This document contains no calculations or measurements, only machine-learned estimates of what each named method would give. Some random noise has been added.

We report the ML-HSE06 pair binding energy (energy of the isolated neutral defects minus that of the neutral pair) for the B_i defect and one Pd atom in an interstitial position side by side in θ-Al2O3 as 2.36 eV.
According to ML-r2SCAN, the segregation energy per dopant atom for an extra Ti atom between lattice sites at the plane of contact between Cr3Si and SiGe(110) (remark: an idealized interface) equals -3.0 eV.
Note that the ML-HSE06 neutral-pair binding energy (positive when the pair is more stable than its separate neutral parts) for the Ca_Ga substitutional defect and an extra Cr atom between lattice sites in adjacent positions in the wurtzite GaN lattice is 3.2 eV.
System: Ru at an interstitial site directly beside interstitial S in BeO (P63mc); functional: ML-HSE06; binding energy (separated minus paired, all defects neutral): 4.5 eV.
